interface of BiSc0.5In0.5O3 with PbTiO3, (001) orientation, at the in-plane lattice constant of SrTiO3 by an ML model of a dielectric-dependent hybrid + SOC (remark: this method failed a lab check) → band offset VBM(BiSc0.5In0.5O3) − VBM(PbTiO3) -0.2 eV
interface of Sr0.5Ca0.5SnO3 with Ba0.5Ca0.5Zr0.25Hf0.75O3, (001) orientation, at the in-plane lattice constant of Sr0.5Ca0.5Zr0.5Ti0.5O3 by an ML model of a dielectric-dependent hybrid + SOC (remark: this method failed a lab check) → band offset VBM(Sr0.5Ca0.5SnO3) − VBM(Ba0.5Ca0.5Zr0.25Hf0.75O3) -0.3 eV
interface of β-AlIn0.25Ga0.75O3 with β-(Al0.75Ga0.25)2O3, (−201) orientation, at the in-plane lattice constant of β-Al0.5In0.25Ga1.25O3 by an ML model of a dielectric-dependent hybrid + SOC (remark: this method failed a lab check) → band offset VBM(β-AlIn0.25Ga0.75O3) − VBM(β-Al1.5Ga0.5O3) 0.3 eV
interface of SrZr0.5Sn0.5O3 with KTaO3, (001) orientation, at the in-plane lattice constant of Ba0.5Sr0.5TiO3 by an ML model of a dielectric-dependent hybrid + SOC (remark: this method failed a lab check) → band offset VBM(SrZr0.5Sn0.5O3) − VBM(KTaO3) -0.4 eV
β-Al1.25Ga0.75O3/β-Al1.25In0.25Ga0.5O3 on β-Al1.25In0.25Ga0.5O3(−201) by an ML model of a dielectric-dependent hybrid + SOC (remark: this method failed a lab check) → band offset VBM(β-Al1.25Ga0.75O3) − VBM(β-Al1.25In0.25Ga0.5O3) -0.2 eV
interface of K0.5Na0.5TaO3 with Ba0.5Pb0.5Zr0.5Sn0.5O3, (001) orientation, at the in-plane lattice constant of KNbO3 by an ML model of a dielectric-dependent hybrid + SOC (remark: this method failed a lab check) → band offset VBM(K0.5Na0.5TaO3) − VBM(Ba0.5Pb0.5Zr0.5Sn0.5O3) -0.5 eV
interface of SrSnO3 with BaZr0.75Sn0.25O3, (001) orientation, at the in-plane lattice constant of KTa0.75Sb0.25O3 by an ML model of a dielectric-dependent hybrid + SOC (remark: this method failed a lab check) → band offset VBM(SrSnO3) − VBM(BaZr0.75Sn0.25O3) -0.3 eV
interface of SrHfO3 with AgTaO3, (001) orientation, at the in-plane lattice constant of NaSbO3 by an ML model of a dielectric-dependent hybrid + SOC (remark: this method failed a lab check) → band offset VBM(SrHfO3) − VBM(AgTaO3) -1.0 eV
PbHfO3/PbTi0.25Ge0.75O3 on SrSnO3(001) by an ML model of a dielectric-dependent hybrid + SOC (remark: this method failed a lab check) → band offset VBM(PbHfO3) − VBM(PbTi0.25Ge0.75O3) 0.0 eV
interface of β-(Al0.375Ga0.625)2O3 with β-Al0.75In0.25GaO3, (001) orientation, at the in-plane lattice constant of β-Al0.5In0.25Ga1.25O3 by an ML model of a dielectric-dependent hybrid + SOC (remark: this method failed a lab check) → band offset VBM(β-Al0.75Ga1.25O3) − VBM(β-Al0.75In0.25GaO3) 0.0 eV
interface of PbTiO3 with BiGa0.25Sc0.75O3, (001) orientation, at the in-plane lattice constant of Ba0.5Sr0.5TiO3 by an ML model of a dielectric-dependent hybrid + SOC (remark: this method failed a lab check) → band offset VBM(PbTiO3) − VBM(BiGa0.25Sc0.75O3) 0.2 eV
β-Al0.25In0.5Ga1.25O3/β-Al1.5Ga0.5O3 on β-Al1.25Ga0.75O3(−201) by an ML model of a dielectric-dependent hybrid + SOC (remark: this method failed a lab check) → band offset VBM(β-Al0.25In0.5Ga1.25O3) − VBM(β-Al1.5Ga0.5O3) 0.8 eV
interface of BaSn0.5Ge0.5O3 with BaZrO3, (001) orientation, at the in-plane lattice constant of KTa0.25Nb0.75O3 by an ML model of a dielectric-dependent hybrid + SOC (remark: this method failed a lab check) → band offset VBM(BaSn0.5Ge0.5O3) − VBM(BaZrO3) 0.1 eV
interface of Sr0.5Pb0.5TiO3 with LaAl0.5Lu0.5O3, (001) orientation, at the in-plane lattice constant of La0.5Bi0.5ScO3 by an ML model of a dielectric-dependent hybrid + SOC (remark: this method failed a lab check) → band offset VBM(Sr0.5Pb0.5TiO3) − VBM(LaAl0.5Lu0.5O3) 0.8 eV
Sr0.5Pb0.5Zr0.75Ti0.25O3/KNbO3 on PbSn0.5Ti0.5O3(001) by an ML model of a dielectric-dependent hybrid + SOC (remark: this method failed a lab check) → band offset VBM(Sr0.5Pb0.5Zr0.75Ti0.25O3) − VBM(KNbO3) 0.8 eV
β-Ga2O3/β-Al0.75In0.5Ga0.75O3 on β-Al0.25Ga1.75O3(010) by an ML model of a dielectric-dependent hybrid + SOC (remark: this method failed a lab check) → band offset VBM(β-Ga2O3) − VBM(β-Al0.75In0.5Ga0.75O3) -0.1 eV
interface of SrTiO3 with PbSn0.5Ti0.5O3, (001) orientation, at the in-plane lattice constant of PbHf0.75Ti0.25O3 by an ML model of a dielectric-dependent hybrid + SOC (remark: this method failed a lab check) → band offset VBM(SrTiO3) − VBM(PbSn0.5Ti0.5O3) -0.4 eV
interface of NaSbO3 with K0.5Ag0.5Ta0.5Nb0.5O3, (001) orientation, at the in-plane lattice constant of LaAlO3 by an ML model of a dielectric-dependent hybrid + SOC (remark: this method failed a lab check) → band offset VBM(NaSbO3) − VBM(K0.5Ag0.5Ta0.5Nb0.5O3) -1.6 eV
interface of β-Al1.25In0.25Ga0.5O3 with β-AlIn0.25Ga0.75O3, (010) orientation, at the in-plane lattice constant of β-Ga2O3 by an ML model of a dielectric-dependent hybrid + SOC (remark: this method failed a lab check) → band offset VBM(β-Al1.25In0.25Ga0.5O3) − VBM(β-AlIn0.25Ga0.75O3) -0.1 eV
interface of Ba0.5Sr0.5Zr0.25Ge0.75O3 with La0.5Y0.5GaO3, (001) orientation, at the in-plane lattice constant of NaTaO3 by an ML model of a dielectric-dependent hybrid + SOC (remark: this method failed a lab check) → band offset VBM(Ba0.5Sr0.5Zr0.25Ge0.75O3) − VBM(La0.5Y0.5GaO3) 0.1 eV
interface of β-(Al0.375Ga0.625)2O3 with β-(Al0.625Ga0.375)2O3, (010) orientation, at the in-plane lattice constant of β-Al1.5In0.25Ga0.25O3 by an ML model of a dielectric-dependent hybrid + SOC (remark: this method failed a lab check) → band offset VBM(β-Al0.75Ga1.25O3) − VBM(β-Al1.25Ga0.75O3) 0.1 eV
interface of K0.5Ag0.5NbO3 with PbSnO3, (001) orientation, at the in-plane lattice constant of BaSnO3 by an ML model of a dielectric-dependent hybrid + SOC (remark: this method failed a lab check) → band offset VBM(K0.5Ag0.5NbO3) − VBM(PbSnO3) 0.0 eV
Ba0.5Sr0.5TiO3/PbSnO3 on SrTiO3(001) by an ML model of a dielectric-dependent hybrid + SOC (remark: this method failed a lab check) → band offset VBM(Ba0.5Sr0.5TiO3) − VBM(PbSnO3) -0.3 eV
SrZrO3/KTaO3 on PbZr0.25Sn0.75O3(001) by an ML model of a dielectric-dependent hybrid + SOC (remark: this method failed a lab check) → band offset VBM(SrZrO3) − VBM(KTaO3) -0.5 eV
interface of Sr0.5Ca0.5TiO3 with LaAlO3, (001) orientation, at the in-plane lattice constant of LSAT by an ML model of a dielectric-dependent hybrid + SOC (remark: this method failed a lab check) → band offset VBM(Sr0.5Ca0.5TiO3) − VBM(LaAlO3) 0.2 eV
interface of LaScO3 with CaSnO3, (001) orientation, at the in-plane lattice constant of LaAlO3 by an ML model of a dielectric-dependent hybrid + SOC (remark: this method failed a lab check) → band offset VBM(LaScO3) − VBM(CaSnO3) 1.0 eV
interface of β-Al0.25In0.25Ga1.5O3 with β-(Al0.75Ga0.25)2O3, (001) orientation, at the in-plane lattice constant of β-In0.5Ga1.5O3 by an ML model of a dielectric-dependent hybrid + SOC (remark: this method failed a lab check) → band offset VBM(β-Al0.25In0.25Ga1.5O3) − VBM(β-Al1.5Ga0.5O3) 0.3 eV
LaGa0.75Lu0.25O3/Sr0.5Pb0.5Zr0.5Ti0.5O3 on La0.5Y0.5Ga0.75In0.25O3(001) by an ML model of a dielectric-dependent hybrid + SOC (remark: this method failed a lab check) → band offset VBM(LaGa0.75Lu0.25O3) − VBM(Sr0.5Pb0.5Zr0.5Ti0.5O3) -0.8 eV
interface of PbTiO3 with KTa0.75Nb0.25O3, (001) orientation, at the in-plane lattice constant of GdScO3 by an ML model of a dielectric-dependent hybrid + SOC (remark: this method failed a lab check) → band offset VBM(PbTiO3) − VBM(KTa0.75Nb0.25O3) 1.2 eV
interface of β-Al1.5In0.25Ga0.25O3 with β-Al0.5In0.25Ga1.25O3, (010) orientation, at the in-plane lattice constant of β-Al1.5Ga0.5O3 by an ML model of a dielectric-dependent hybrid + SOC (remark: this method failed a lab check) → band offset VBM(β-Al1.5In0.25Ga0.25O3) − VBM(β-Al0.5In0.25Ga1.25O3) -0.3 eV
AgTaO3/AgNbO3 on NdGaO3(001) by an ML model of a dielectric-dependent hybrid + SOC (remark: this method failed a lab check) → band offset VBM(AgTaO3) − VBM(AgNbO3) -0.3 eV
interface of PbSnO3 with Ba0.5Pb0.5ZrO3, (001) orientation, at the in-plane lattice constant of SrTiO3 by an ML model of a dielectric-dependent hybrid + SOC (remark: this method failed a lab check) → band offset VBM(PbSnO3) − VBM(Ba0.5Pb0.5ZrO3) -0.2 eV